Machine-learning estimates, not calculations

According to estimated HSE06, the C_i-N_i complex in cuprite Cu2O (remark: shallow levels aren't counted) has a ε(+1/0) above the valence band maximum of 1.43 eV.

According to surrogate HSE06, one Cl atom in an interstitial position adjacent to Cl on the C sublattice in 4H-SiC (remark: shallow levels aren't counted) has a +1/0 ionization level above the VBM of 2.42 eV.

According to surrogate HSE06, the Mg_Ce substitutional defect next to the C-on-O substitution in ceria (CeO2) (remark: shallow levels aren't counted) has a transition level above valence band (+2/0) of 2.71 eV.

According to ML-HSE06, the Li_In-Zn_In pair in bixbyite In2O3 in Ia-3 (remark: shallow levels aren't counted) has a thermodynamic charge transition level (0/-1) from the valence band of 1.33 eV.

At the ML-estimated HSE06 level, La at a Ga site next to a Ga vacancy in In0.5Ga0.5As, with In and Ga in alternate (001) planes (the real alloy is mostly random) (remark: shallow levels aren't counted) shows a 0/-1 thermodynamic level (from VBM) of 0.03 eV.

At the ML-estimated hybrid DFT (HSE06) level, a substitutional Nb dopant complexed with the vanadium interstitial in diamond-cubic Ge in No. 227 (remark: shallow levels aren't counted) shows a transition level above valence band (+2/+1) of 0.21 eV.

At the estimated HSE06 level, a nearest-neighbor pair of interstitial cobalt and hafnium at an aluminum site in wurtzite AlN (remark: shallow levels aren't counted) shows a transition level above valence band (0/-1) of 5.11 eV.

According to ML-HSE06, the 1NN complex of one O atom in an interstitial position with the Mg-on-Hf substitution in polar orthorhombic HfO2 in Pca21 (remark: shallow levels aren't counted) has a +1/0 ionization level above the VBM of 0.95 eV.

At the ML-predicted HSE06 level, a Ta_W substitution beside Ga replacing a S atom in 2H-WS2 (remark: shallow levels aren't counted) shows a thermodynamic +1/0 level above the valence band of 0.14 eV.

According to ML-predicted HSE06, Cd on La's site next to S on O's site in hexagonal La2O3 in P-3m1 (remark: shallow levels aren't counted) has a -1/-3 ionization level above the VBM of 5.03 eV.

At the surrogate HSE06 level, the Al_Si-Zr_Si complex in β-Si3N4 (remark: shallow levels aren't counted) shows a -2/-3 charge-state transition energy above the VBM of 5.49 eV.

At the estimated HSE06 level, the nearest-neighbour pair of Zn occupying one Mg site and a single N atom replacing O in MgO in Fm-3m (remark: shallow levels aren't counted) shows a +3/+1 charge-state transition energy above the VBM of 0.63 eV.

According to estimated HSE06, Fe substituting for Al and an interstitial H atom side by side in alpha-Al2O3 in R-3c (remark: shallow levels aren't counted) has a transition level above valence band (+2/+1) of 0.7 eV.

According to ML-HSE06, a complex of La at a Mo site and Ta in place of one Mo atom in 2H-MoS2 in P63/mmc (remark: shallow levels aren't counted) has a (0/-1) level measured from the valence band maximum of 0.45 eV.

According to ML-estimated HSE06, the V_N defect and an interstitial Li atom on neighbouring sites in BN in F-43m (remark: shallow levels aren't counted) has a transition level above valence band (+1/0) of 3.07 eV.

At the estimated HSE06 level, the first-neighbour pair formed by the Mn interstitial and substitutional C on the O site in rutile SnO2 (remark: shallow levels aren't counted) shows a location of ε(+1/0) above the valence band edge of 2.58 eV.